Estimates, from a fitted model

# ML-estimated lattice parameter c [ångströms]; ML-estimated Debye temperature Θ_D [K]; ML-estimated bulk modulus [GPa]
YRuPt (P-62m): 5.84 266 170
tetragonal Mn$_{0.02}$Mo$_{4.98}$PB$_{2}$ (I4/mcm): 10.56 495 280
tetragonal ZnLaMnTaO$_{6}$ (I4/mcm): 10.47 409 150
rhombohedral Li$_{4}$AlNi$_{3}$S$_{8}$ (R$\bar{3}$m): 13.39 371 64
hexagonal MnNa$_{6}$O$_{4}$ (P6$_{3}$mc): 7.01 425 56
MnZrTeO6 (P321): 6.47 463 140
NaLiLaNbO5 (P4/nmm): 9.09 432 90
tetragonal Ni$_{4}$Ru (I4/m): 3.798 439 220
hexagonal CaGeN (P6/mmm): 7.91 406 78
Ce2SeO2 (I4/mmm): 9.12 311 90
trigonal Ta$_{1.4}$Zr$_{0.6}$C$_{0.963}$ (P$\bar{3}$m1): 9.30 406 220
hexagonal Zr$_{2}$Al$_{0.1}$Sn$_{0.9}$C (P6$_{3}$/mmc): 16.62 423 140
tetragonal MgH$_{0.25}$F$_{1.75}$ (P4$_{2}$/mnm): 5.50 624 90
tetragonal LuSi$_{2}$Ni$_{2}$ (I4/mmm): 9.61 382 150
trigonal TaMoBr$_{4}$ (P$\bar{3}$m1): 10.23 146 22
hexagonal Nb$_{2}$SiCr$_{3}$ (P6$_{3}$/mmc): 6.79 523 200